- GaZn8 [No. 139]: ML-r2SCAN largest principal value of ωp 10.09 eV